Surrogate-model predictions

tantalum nitride (11-20) (P-62m) grown on triclinic HZO (110) [baddeleyite (110)] by ML-r²SCAN+rVV10 (remark: this method failed a lab check: work of separation) => W_sep 1.33 J/m2
CoAl(110) on Sr-ended SrHfO3(101) (orthorhombic perovskite structure) by ML-r²SCAN+rVV10 (remark: this method failed a lab check: a work of adhesion's change between two substrates) => W_sep 1.24 J/m2
tungsten carbide (11-20) grown on silver (110) by ML-r²SCAN+rVV10 => W_sep 2.4 J/m2
monoclinic molybdenum dioxide (010) grown on trititanium aluminide (0001) by ML-r²SCAN+rVV10 => W_sep 4.25 J/m2
molybdenum mononitride (11-20) grown on titanium disulfide (0001) by ML-r²SCAN+rVV10 (remark: this method failed a lab check: work of separation) => W_sep 1.56 J/m2
Sr2ZnN2 (001) grown on cubic germanium telluride (100) by ML-r²SCAN+rVV10 => W_sep 0.63 J/m2
Cmmm Ta5B6(010) on Pnma Sr2Ge(100) by ML-r²SCAN+rVV10 (remark: this method failed a lab check: work of separation) => W_sep 1.72 J/m2
Ta3B2 (111) grown on tin sesquisulfide (001) by ML-r²SCAN+rVV10 (remark: this method failed a lab check: work of separation) => W_sep 2.68 J/m2
Ni3Ge (111) grown on sodium (111) by ML-r²SCAN+rVV10 => W_sep 1.42 J/m2
Fm-3m Al(111) on P63/mmc LiO(10-10) by ML-r²SCAN+rVV10 (remark: this method failed a lab check: work of separation) => W_sep 0.81 J/m2
I4/mmm In(001) on P-6m2 WC(10-11) by ML-r²SCAN+rVV10 => W_sep 2.43 J/m2
P-3m1 Nd2O2S(0001) on Fm-3m RbBr(100) by ML-r²SCAN+rVV10 => W_sep 0.37 J/m2
TaN-ended ε-TaN-structured tantalum nitride (0001) covered by thallium (0001) by ML-r²SCAN+rVV10 (remark: this method has passed no lab check, and failed one on pairs that react) => W_sep 1.16 J/m2
strontium (10-10) grown on discandium carbide (0001) by ML-r²SCAN+rVV10 => W_sep 1.38 J/m2
nickel antimonide (10-10) grown on antimony trisulfide (101) by ML-r²SCAN+rVV10 (remark: this method failed a lab check: work of separation) => W_sep 0.59 J/m2
scandium diboride (10-11) grown on nickel(II) sulfide (11-20) by ML-r²SCAN+rVV10 => W_sep 2.42 J/m2
ZrW2 (100) grown on silicon (100) by ML-r²SCAN+rVV10 (remark: this method failed a lab check: work of separation) => W_sep 4.57 J/m2
titanium carbide (100) grown on LaRh2 (110) by ML-r²SCAN+rVV10 => W_sep 2.7 J/m2
Pm-3m Ti3AlN(100) on Im-3m Mo(100) by ML-r²SCAN+rVV10 => W_sep 3.95 J/m2
Pbcn Mo2C(010) on Pm-3m LiTl(100) by ML-r²SCAN+rVV10 => W_sep 2.46 J/m2
P6/mmm YB2(10-11) on R-3m SrCN2(01-12) by ML-r²SCAN+rVV10 (remark: this method failed a lab check: work of separation) => W_sep 1.09 J/m2
triiron silicide (100) grown on nickel monoaluminide (110) by ML-r²SCAN+rVV10 => W_sep 3.47 J/m2
Nb2AlC (10-10) grown on nickel monoboride (010) by ML-r²SCAN+rVV10 => W_sep 2.74 J/m2
nickel(II) sulfide (11-20) grown on iron platinum (001) by ML-r²SCAN+rVV10 => W_sep 3.59 J/m2
rhodium (110) grown on LaMg (110) by ML-r²SCAN+rVV10 => W_sep 4.17 J/m2
Pm-3m RuAl(100) on I4/m Nb21S8(110) by ML-r²SCAN+rVV10 => W_sep 5.56 J/m2
Pt3Si (10-1) grown on trinickel silicide (110) by ML-r²SCAN+rVV10 => W_sep 3.86 J/m2
P-4m2 AlInAs2(100) [zincblende (110)] on P-43m Cu3NbSe4(110) by ML-r²SCAN+rVV10 => W_sep 0.83 J/m2
hafnium disulfide (0001) grown on indium monosulfide (101) by ML-r²SCAN+rVV10 => W_sep 0.44 J/m2
ZrMo2 (110) grown on zirconium dodecaboride (110) by ML-r²SCAN+rVV10 => W_sep 6.21 J/m2
barium fluoride (110) covered by ruthenium (0001) by ML-r²SCAN+rVV10 (remark: this method failed a lab check: a work of adhesion's change between two substrates) => W_sep 0.5 J/m2
barium trisulfide (101) grown on silver thioarsenate (010) by ML-r²SCAN+rVV10 => W_sep 0.59 J/m2